## SrY2Si2O7F2 in P-1, Y-site Ca
ML-HSE results
remark: further charges may be stable
(0/-1) defect level above the top of the valence band: 0.79 eV

## Mg3TeSe6 in R-3, 300 K
ML-r²SCAN results
isotopically pure lattice thermal conductivity: 2.01 W/(m·K)

## Li3InAs2 in Ibam
ML-r²SCAN results
hole effective mass m_p*: 0.50 m_0

## Cu2CdGeTe2S2 in C2, Ge-site P
ML-r2SCAN with HSE06 band edges results
remark: further charges may be stable
(0/-1) defect level above the top of the valence band: 0.98 eV